At the ML-r2SCAN meta-GGA level, tetragonal Sr-Zr compound Sr8Zr (I4/mmm, No. 139) (remark: probably metallic, and in good metals electrons carry most of the heat) shows a theoretical minimum κL of 0.250 W m⁻¹ K⁻¹.
At the ML-r2SCAN meta-GGA level, CuGaF5 (C2/c) shows a density-of-states mass of conduction electrons of 17.6 m0.
According to ML-r2SCAN+rVV10, a neutral S-site vacancy (V_S) in orthorhombic S2Si (Ibam, No. 72) (at the S-rich extreme) has a Δμ_tot of 0.00 μB.
At the ML-r2SCAN+rVV10 shifted to the HSE06 gap level, orthorhombic H6N2S2Si (Pca2_1, No. 29) shows a static refractive index n(0) of 1.82.
According to ML-r2SCAN meta-GGA, hexagonal ordered NiAl0.5Ga0.5 (P6_3/mmc, No. 194) has a 633 nm reflectance of 53.2 %.
According to ML-r2SCAN shifted to the HSE06 gap, monoclinic C2FrLuO6 (C2, No. 5) has an optical absorption edge at 10 μm⁻¹ (direct transitions only) of 7.72 eV.
According to ML-r2SCAN meta-GGA, a (11-20) slab of hexagonal AsO4Tl3 (P6_3, No. 173) has a predicted energy gap at the surface of 2.97 eV.
At the ML-r2SCAN meta-GGA level, monoclinic SrPt3Si2 (strontium platinum silicide) (C2/m, No. 12) shows an Im ε_inter at ħω = 2 eV of 13.9.
According to ML-r2SCAN+rVV10, a-(Nb2O5)0.57(Al2O3)0.43 (remark: a learned potential made the glass) has an average cation coordination of 5.14.
At the ML-r2SCAN + spin-orbit coupling level, NaTa3O8 (Ibam) shows a r2SCAN band gap with spin-orbit coupling of 3.30 eV.
At the ML-r2SCAN meta-GGA level, CsBiC4O8 (Pnma) shows a Debye temperature of 211 K.
According to ML-r2SCAN+rVV10, a (110) slab of bixbyite-type S3Tm2 (remark: 4f levels left out) has a predicted energy gap at the surface of 2.28 eV.
At the ML-r2SCAN meta-GGA level, tetragonal Zr4FeCo7C8 (zirconium iron cobalt carbide) (I4mm, No. 107) shows a minimum reflectance of the dip of 44.8 %.
At the ML-r2SCAN meta-GGA level, TaRe2InC2 (P63/mmc) shows a ratio of bulk to shear moduli (K/G) of 1.85.
At the ML-r2SCAN+rVV10 with HSE06 band edges level, a Te-site vacancy (V_Te) in orthorhombic AsInTe (Pnma, No. 62) (in the growth environment that most promotes this defect) (remark: further charges may be stable) shows an E_f(q = -1, EF = E_VBM) of 2.15 eV.
According to ML-r2SCAN meta-GGA, cubic Co-Rh-Pd-Zn compound CoRhPdZn (F-43m, No. 216) has a logarithmic derivative of the magnetic moment with respect to volume of 0.29.